# Learned estimates of DFT results for possibly hypothetical materials (not simulated directly)

PmCo₂Si₂ (I4/mmm)
functional: ML-DFT-r2SCAN
bulk modulus: 141 GPa

RuRh3Be16Zn4 (P-31m)
functional: ML-DFT-PBEsol
electron-phonon resistivity at 300 K: 16 μΩ cm

amorphous Sb₁₈Ge₁₉Si₁₁Bi₅₂
functional: ML-DFT-r2SCAN
remark: a learned potential made the glass
static relative permittivity ε_r: 32

ZnAlCrO4 (Imma)
functional: ML-r2SCAN+U
hole eff. mass: 3 m_e

face-centered cubic Al, Sb as a dilute alloying solute
functional: ML-DFT-r2SCAN
enthalpy of solution from the pure element: 1.4 eV

InP(001) contacted by TaS₂
functional: ML-r2SCAN with HSE06 band edges
remark: this method failed a lab check
electron barrier height: 0.4 eV

RbY3Te4 (P63/mmc)
functional: ML-DFT-r2SCAN
plasma frequency: 2.8 eV

P6₃/mmc Cd(0001)/P6₃mc Ru₇B₃(0001) interface
functional: ML-r2SCAN+rVV10
remark: this method failed a lab check
work of separation (WoS): 3.1 J/m²